Rb₂AuNp₃O₁₂ [R3̄m, rhombohedral] was studied in ML-r²SCAN, where its hole effective mass mh* in the (001) plane equals 8.3 m₀. CaZr(SeO₄)₃ [R3c, rhombohedral] was studied in ML-r²SCAN, where its hole effective mass mh* in the (001) plane equals 15.0 m₀. Cu₂HfBr₆ [R3̄, rhombohedral] was studied in ML-r2SCAN+rVV10, where its hole effective mass mh* in the (001) plane equals 2.39 m₀. Cs₃AuAs₂ [R3̄c, rhombohedral] was studied in ML-r2SCAN+rVV10, where its hole effective mass mh* in the (001) plane equals 2.14 m₀. RbHoS₂ [R3̄m, rhombohedral] was studied in ML-r2SCAN+rVV10, where its hole effective mass mh* in the (001) plane equals 0.58 m₀. Sm₆MoO₁₂ [R3̄, rhombohedral] was studied in ML-r²SCAN, where its hole effective mass mh* in the (001) plane equals 4.0 m₀. Within ML-r2SCAN+rVV10, Rb₂LiBiBr₆ [R3, rhombohedral] is found to have a hole effective mass mh* in the (001) plane of 3.4 m₀. In₇Cs₁₀ [R32, rhombohedral] was studied in ML-r2SCAN+rVV10, where its hole effective mass mh* in the (001) plane equals 5.2 m₀. TaFS₂ [R3m, rhombohedral] was studied in ML-r2SCAN+rVV10, where its hole effective mass mh* in the (001) plane equals 1.39 m₀. Within ML-r2SCAN+rVV10, Ca4Sb2O [I4/mmm] is found to have a hole effective mass mh* in the (001) plane of 0.44 m₀. Within ML-r2SCAN+rVV10, Rb₅Na₇LaBi₃Br₂₄ [P4₂/mcm, tetragonal] is found to have a hole effective mass mh* in the (001) plane of 4.7 m₀. MgAl₂Se₄ [P4̄2m, tetragonal] was studied in ML-r2SCAN+rVV10, where its hole effective mass mh* in the (001) plane equals 0.98 m₀. Within ML-r²SCAN, NaGe₂(AsO₄)₃ [R3̄c, rhombohedral] is found to have a hole effective mass mh* in the (001) plane of 2.50 m₀. Within ML-r2SCAN+U, ScBiCr₂O₆ [R3, rhombohedral] is found to have a hole effective mass mh* in the (001) plane of 4.1 m₀. Within ML-r2SCAN+rVV10, GdHI2 [P63/mmc] is found to have a hole effective mass mh* in the (001) plane of 1.24 m₀. Within ML-r2SCAN+rVV10, Fr2AsBr4 [I4/mmm] is found to have a hole effective mass mh* in the (001) plane of 0.40 m₀. Ba₃Al₃P₅ [R3̄c, rhombohedral] was studied in ML-r2SCAN+rVV10, where its hole effective mass mh* in the (001) plane equals 2.24 m₀. SrRhF₆ [P312, trigonal] was studied in ML-r²SCAN, where its hole effective mass mh* in the (001) plane equals 15.0 m₀. Rb₂Ba₄SiH₆O₇ [I4̄2m, tetragonal] was studied in ML-r²SCAN, where its hole effective mass mh* in the (001) plane equals 4.4 m₀. CsSr₂F₅ [I4/mmm, tetragonal] was studied in ML-r2SCAN+rVV10, where its hole effective mass mh* in the (001) plane equals 5.9 m₀. TbAgS₂ [P3m1, trigonal] was studied in ML-r²SCAN, where its hole effective mass mh* in the (001) plane equals 0.92 m₀. Within ML-r²SCAN, HfGe₂W₃O₁₅ [I4̄, tetragonal] is found to have a hole effective mass mh* in the (001) plane of 9.2 m₀. Na6NiS4 [P63mc] was studied in ML-r²SCAN, where its hole effective mass mh* in the (001) plane equals 11.7 m₀. Within ML-r2SCAN+U, Tl2CoNiF6 [P4/mmm] is found to have a hole effective mass mh* in the (001) plane of 4.7 m₀. VHSe2 [R3m] was studied in ML-r2SCAN+rVV10, where its hole effective mass mh* in the (001) plane equals 1.12 m₀. Within ML-r²SCAN, CsNa₆NbO₆ [R3̄m, rhombohedral] is found to have a hole effective mass mh* in the (001) plane of 4.6 m₀. TlAcSeTe [R3m, rhombohedral] was studied in ML-r2SCAN+rVV10, where its hole effective mass mh* in the (001) plane equals 0.49 m₀. Within ML-r2SCAN+rVV10, Ba₆N₃BrF₂ [P3̄m1, trigonal] is found to have a hole effective mass mh* in the (001) plane of 2.43 m₀. LaHTe [P6̄m2, hexagonal] was studied in ML-r²SCAN, where its hole effective mass mh* in the (001) plane equals 0.47 m₀. Within ML-r2SCAN+U, YBi₂NiO₆ [R3, rhombohedral] is found to have a hole effective mass mh* in the (001) plane of 6.5 m₀. Cu2MgSiSe4 [I-42m] was studied in ML-r2SCAN+rVV10, where its hole effective mass mh* in the (001) plane equals 0.89 m₀. Within ML-r2SCAN+rVV10, YIClF [R3m, rhombohedral] is found to have a hole effective mass mh* in the (001) plane of 1.01 m₀.